{"compound": "nickel tungstate", "space_group": "C2/m", "method": "ML-r²SCAN+U, with HSE06's ε∞", "static dielectric constant": 9.4}
{"compound": "CsRbCr3Te4", "space_group": "P21", "method": "ML-HSEsol", "predicted band gap [eV]": 1.54}
{"compound": "amorphous Si₀.₆₄Al₀.₃₆O₁.₅₈₅N₀.₁₅₇", "method": "an ML model of a learned potential", "density [g/cm³]": 2.48}
{"compound": "Rh(001) on a Hf-terminated SrHfO₃(010) substrate", "method": "ML-r²SCAN+rVV10 with HSE06 band edges", "electron barrier [eV]": 2.93}
{"compound": "CoN₃₅S₃Sc₃Zr₃₄", "space_group": "P1", "method": "ML-r2SCAN", "shear modulus [GPa]": 148}
{"compound": "Ir₅Ti₃", "space_group": "P4/mmm", "system": "(110)-oriented surface", "method": "ML-r2SCAN", "work function [eV]": 4.75}
{"compound": "HfNbO₁₂P₃", "space_group": "Cc", "method": "ML-r2SCAN", "static dielectric constant": 10.2}
{"compound": "amorphous Ge₄₁Si₁₇Se₄₂", "method": "ML-r²SCAN with HSE06's shift", "remark": "a learned potential made the glass; this method failed a lab check", "predicted Tauc gap [eV]": 0.92}
{"compound": "Bi17H21ClO", "space_group": "P21", "method": "ML-r²SCAN+rVV10", "predicted band gap [eV]": 0.00}
{"compound": "SnGa4P4Se", "space_group": "P1", "system": "(1-11) surface, from the bulk band edges", "method": "ML-HSE06", "ionization energy [eV]": 5.35}
{"compound": "film of KMgF₃(110) on HgF₂(110)", "method": "ML-r²SCAN+rVV10", "remark": "this method failed a lab check", "work of separation [J/m²]": 1.11}
{"compound": "FeInO₁₆Rb₂Se₄", "space_group": "P3̄m1", "system": "(101̄2)-oriented surface", "method": "ML-r2SCAN", "ionization energy [eV]": 7.18}